A fitted model's guesses (not simulated directly).

According to ML-r2SCAN+rVV10 with HSE06 band edges, a substitutional gold impurity at the antimony site (Au_Sb) in antimony(III) oxyfluoride (space group Pnma, No. 62) (remark: further charges may be stable) has a transition level above valence band (0/-1) of 1.32 eV.
According to ML-r²SCAN, a pair of C_Nb and Nb_C antisite defects in Nb₆Hg₂Ga₂C₃ (space group P3̄m1, No. 164) (charge: 0) has an energy to exchange two nearby atoms of 8.10 eV.
At the ML-r2SCAN with HSE06 band edges level, lanthanum on the tin site (La_Sn) in La₃AgSnS₇ (space group Pmna, No. 53) (growth conditions giving the lowest defect formation energy) (remark: further charges may be stable) shows a formation energy with Fermi level in mid gap of 1.54 eV.
At the ML model of a learned potential level, glassy As₂₅Te₇₅ (at.%) shows a density of 5.62 g/cm³.
At the ML-RPBE level, the (10-1) surface of Eu2Pt7Al3 (space group P2/m) shows an adsorption energy of N by RPBE of 0.25 eV.
At the ML-r²SCAN level, the VMo₃ (1 1 0) surface (space group Fm3̄m, No. 225) shows a surface energy of 3.04 J/m2.
At the ML-r2SCAN+rVV10 level, SnWO₄(010) with a Ho(101̄0) overlayer (remark: this method failed a lab check) shows a work of separation of 2.86 J/m².
At the ML-r²SCAN level, AlSF (space group P1, No. 1) (at T = 300 K) shows an isotopically pure lattice thermal conductivity of 5.9 W/(m K).
According to ML-r²SCAN, La₃CoZn (space group C2/m, No. 12) has a formation energy of -0.09 eV/atom.
According to ML-HSE06, on the structure from r2SCAN+rVV10, CdAlPS (space group Cc, No. 9) has an electronic permittivity in HSE06 of 6.27.
At the ML-r²SCAN level, the (100) surface of YIr (space group Im-3m) shows a work function of 3.61 eV.
According to ML-r²SCAN, glassy GeO₁.₅₃N₀.₃₁₃ (remark: a learned potential made the glass) has a predicted gap with tail states of 2.80 eV.
At the ML-r²SCAN level, CsNaLiAlO3 (space group Ama2) shows a shear modulus of 32.0 GPa.
At the ML-r2SCAN+rVV10 level, the (111) surface of Fe2NbGa (space group P4/mmm) shows a surface energy of 2.38 J/m2.
At the ML-r²SCAN level, the Th₂TeCo (1 0 1) surface (space group I4/mmm, No. 139) shows a work function of 3.51 eV.
According to ML-r2SCAN and HSE06, Ba₈AlGaRu₂O₁₆ (space group P1̄, No. 2) has a static dielectric constant of 20.1.
At the ML-r²SCAN level, RbLaNb2O7 (space group Imma) shows a bulk modulus of 85 GPa.
According to ML-r2SCAN+rVV10 with HSE06 band edges, a NbP(001) contact on Ga₄GeO₈(201̄) (remark: this method failed a lab check) has an electron barrier of 0.60 eV.
At the ML-r²SCAN level, the sodium tetrasilicate (1 1 2) surface (space group P1̄, No. 2) shows a surface energy of 1.00 J/m2.
According to ML-r2SCAN+rVV10, monolayer ZrNCl on PdBi2 has a unrelaxed work of separation of 0.29 J/m².
According to ML-r2SCAN+rVV10 with HSE06 band edges, the AuIn₂(111)/BiOCl monolayer junction (remark: this method failed a lab check) has an electron barrier of -0.29 eV.
According to ML-r2SCAN+rVV10 with HSE06 band edges, the NbC(100)/PdSe₂ monolayer junction (remark: this method failed a lab check) has an electron barrier of 0.72 eV.
At the ML-r²SCAN level, Zr₅BTe₄ (space group I4/m, No. 87) shows a plasma frequency of 2.73 eV.
According to ML-r²SCAN, Nb2ReIr3 (space group Cmmm) has a plasma frequency of 6.40 eV.